Values estimated by a neural network (not first-principles results).

ML-r2SCAN+U gives Cu3O2(SeO4) (Cmcm) (remark: without LO-TO splitting) an ω_max(Γ) of 874 cm^-1.

ML-r2SCAN meta-GGA predicts that LaYCu2O2Te2 (P4mm) (remark: without LO-TO splitting) has an ω_max(Γ) of 444 cm^-1.

ML-r2SCAN meta-GGA predicts that CuDy2O4 (I4mm) (remark: without LO-TO splitting) has an ω_max(Γ) of 605 cm^-1.

ML-r2SCAN meta-GGA gives Y10Te4Se6O5 (P-62m) (remark: without LO-TO splitting) an ω_max(Γ) of 523 cm^-1.

ML-r2SCAN meta-GGA predicts that Hf2Zr2C3O (R-3m) (remark: without LO-TO splitting) has an ω_max(Γ) of 647 cm^-1.

ML-r2SCAN meta-GGA predicts that Y2ThS5 (Pnma) (remark: without LO-TO splitting) has an ω_max(Γ) of 346 cm^-1.

ML-r2SCAN meta-GGA gives Ca2Gd2O5 (Cmcm) (remark: without LO-TO splitting) an ω_max(Γ) of 583 cm^-1.

ML-r2SCAN+U gives Cs8Mo3O12(AsO4) (P1) (remark: without LO-TO splitting) an ω_max(Γ) of 978 cm^-1.

ML-r2SCANh gives beryllium diphosphide (P4_12_12) (remark: without LO-TO splitting) an ω_max(Γ) of 645 cm^-1.

ML-r2SCAN meta-GGA gives GdScCl6 (P6_3/m) (remark: without LO-TO splitting) an ω_max(Γ) of 341 cm^-1.

ML-r2SCAN+rVV10 predicts that Mg5SnTe6 (C2/m) (remark: without LO-TO splitting) has an ω_max(Γ) of 234 cm^-1.

ML-r2SCAN meta-GGA predicts that LaCdAsSe (P3m1) (remark: without LO-TO splitting) has an ω_max(Γ) of 193 cm^-1.

ML-r2SCAN meta-GGA predicts that Sr2(C3O3N3)(OCN) (P-1) (remark: without LO-TO splitting) has an ω_max(Γ) of 1787 cm^-1.

ML-r2SCAN meta-GGA gives Li4PrO4 (Cmcm) (remark: without LO-TO splitting) an ω_max(Γ) of 685 cm^-1.

ML-r2SCAN+rVV10 predicts that ZnGaSnSb3 (C222_1) (remark: without LO-TO splitting) has an ω_max(Γ) of 224 cm^-1.

ML-r2SCAN+U gives Tl2VO(P2O7) (P4bm) (remark: without LO-TO splitting) an ω_max(Γ) of 1223 cm^-1.